| compound | space group | functional | result |
|---|---|---|---|
| monoclinic NiAl2S6 | C2/m | ML-r²SCAN+rVV10 | elastic shear modulus 25 GPa |
| monoclinic CdAlO(BO3) | P2_1 | ML-HSE06 | predicted VBM–CBM gap 4.7 eV |
| tetragonal MgAu2F12 | P-4m2 | ML-HSE06 | electronic contribution to the dielectric constant 2.5 |
| trigonal Ti6N7 | P-3m1 | ML-HSE06 | predicted VBM–CBM gap 0.0 eV |